| Crystal | Symmetry | Method | Remark | Result |
|---|---|---|---|---|
| cubic ZrN(100) contact on cubic Cu3TaS4(100) | - | ML-r2SCAN+rVV10 with HSE06 band edges | this method failed a lab check | Φ_Bn 0.53 eV |
| NiSb3Se6 | P21/m | ML-HSE | - | estimated VBM–CBM gap 0.00 eV |
| amorphous 48.1Nb2O5–35.6TiO2–10.4SiO2–5.9TeO2 (mol%) | - | ML-r2SCAN with HSE06's shift | a learned potential made the glass; this method failed a lab check | estimated Tauc optical gap 4.09 eV |
| MoZrN2(10-10) slab | P63/mmc | an ML model of the study of adsorption in HSE06+D4 (starting from r2SCAN's structures) | - | adsorption energy ΔE_H calculated with HSE06+D4 -0.88 eV |